Machine-learning estimates for known or invented materials:

formula; symmetry; theory; result
Ta6MnNi2Bi11; Fm-3m; ML-r2SCAN+rVV10; elastic stiffness constant C12 59 GPa
tetragonal La4Bi2N; I4/mmm, tetragonal; ML-r2SCAN+rVV10; ⟨ε_2^inter⟩ (800–2500 nm) 16
cubic K3Pt4Tl4; I-43m, cubic; ML-r2SCAN+rVV10; ρ 10 g/cm³
monoclinic Cs4Gd4Cd4S3O9; P21, monoclinic; ML-r2SCAN+rVV10 and HSE06; total infrared intensity 11237 km/mol
tetragonal Ti9Cr2In2N9; P4mm, tetragonal; ML-r2SCAN; reflectance at the local minimum of the reflection spectrum 42 %
Cu7Ag3Pd3Se10; I4/mmm; ML-r2SCAN; 550 nm reflectance 32 %
tetragonal Ce2N2Se; I4/mmm, tetragonal; ML-r2SCAN; magnetisation μ_0M 0.00 T
tetragonal Y2Mn2FeP4Ru; I-4m2, tetragonal; ML-r2SCAN; imaginary part of the dielectric constant at a wavelength of 633 nm 18